Estimates, from a fitted model

ML-estimated Debye temperature [K]
EuSnAs: 201
InNi3C: 324
Ge0.04Ni0.96 (P63/mmc, hexagonal): 451
SNi5P3: 391
Bi2PtRh: 180